Estimated by a model fitted to DFT

| Compound | Method | Remark | Work of separation [J/m²] |
|---|---|---|---|
| P6/mmm LaGa2(0001) on I4/mmm TiGa3(001) | ML-predicted r2SCAN+rVV10 | - | 2.49 |
| Ce(001) on Al2O3(0001) (corundum structure) | ML-predicted r2SCAN+rVV10 | this method failed a lab check: a work of adhesion's change between two substrates | 1.87 |
| cubic AuZn (111) grown on B2 YAg (111) | ML-predicted r2SCAN+rVV10 | - | 3.31 |
| cubic Ni3Ge (111) grown on tetragonal MoO2 (101) | ML-predicted r2SCAN+rVV10 | - | 1.96 |
| fcc Al (100) grown on trigonal La2O2S (01-11) | ML-predicted r2SCAN+rVV10 | this method failed a lab check: work of separation | 0.89 |
| tetragonal PtS (112) grown on trigonal SrMg2Sb2 (0001) | ML-predicted r2SCAN+rVV10 | - | 2.07 |
| fcc Th (110) grown on TiSi2 (001) (Cmcm) | ML-predicted r2SCAN+rVV10 | - | 2.71 |
| cubic Co2MnSi (111) grown on cubic ZnSe (111)A | ML-predicted r2SCAN+rVV10 | this method failed a lab check: work of separation | 1.99 |
| rhombohedral LaCuO3 (11-20) grown on orthorhombic La2TiO5 (001) | ML-predicted r2SCAN+rVV10 | this method failed a lab check: work of separation | 1.79 |
| I4/mcm Ta5Si3(101) on R-3 MgPdF6(01-12) | ML-predicted r2SCAN+rVV10 | this method failed a lab check: work of separation | 4.52 |
| cubic FeCo (110) grown on AuCu3-type TmIn3 (110) | ML-predicted r2SCAN+rVV10 | - | 2.63 |
| orthorhombic Pt2Ge3 (100) grown on rhombohedral MoB2 (10-11) | ML-predicted r2SCAN+rVV10 | - | 3.54 |